Surrogate-model predictions

ML-r²SCAN+rVV10 predicts that trigonal Ta2C (10-10) covered by cubic ZrN (100) has an ideal work of separation (W_sep) of 3.68 J m⁻².

ML-r²SCAN+rVV10 gives tetragonal SnO2 (100) covered by orthorhombic P (010) an ideal work of separation (W_sep) of 0.34 J m⁻².

ML-r²SCAN+rVV10 predicts that P21/c Co2Al9(101) on R-3m B6As(01-12) (remark: this method failed a lab check: work of separation) has an ideal work of separation (W_sep) of 2.64 J m⁻².

ML-r²SCAN+rVV10 predicts that rhombohedral MnTiO3 (0001) covered by bcc W (111) (remark: this method failed a lab check: work of separation) has an ideal work of separation (W_sep) of 2.25 J m⁻².

ML-r²SCAN+rVV10 gives hcp Lu (10-10) covered by TaN (10-10) [P-6m2] an ideal work of separation (W_sep) of 3.38 J m⁻².

ML-r²SCAN+rVV10 gives hexagonal CuAlO2 (10-10) covered by trigonal La2O3 (01-11) an ideal work of separation (W_sep) of 1.06 J m⁻².

ML-r²SCAN+rVV10 gives cubic MgAg (110) covered by hexagonal Hf5Al3N (10-10) an ideal work of separation (W_sep) of 2.66 J m⁻².

ML-r²SCAN+rVV10 gives cubic Dy2O3 (110) covered by monoclinic NbSb2 (20-1) (remark: this method failed a lab check: work of separation) an ideal work of separation (W_sep) of 0.71 J m⁻².

ML-r²SCAN+rVV10 gives bcc Na (111) covered by delafossite PtCoO2 (0001) an ideal work of separation (W_sep) of 3.61 J m⁻².

ML-r²SCAN+rVV10 predicts that bcc Li (110) covered by tetragonal TiAl (101) has an ideal work of separation (W_sep) of 1.8 J m⁻².

ML-r²SCAN+rVV10 predicts that P4/mmm TaRu(110) on R-3m Sr2NI(11-20) (remark: this method failed a lab check: work of separation) has an ideal work of separation (W_sep) of 1.73 J m⁻².

ML-r²SCAN+rVV10 gives bcc K (100) covered by hexagonal Cd (0001) an ideal work of separation (W_sep) of 0.61 J m⁻².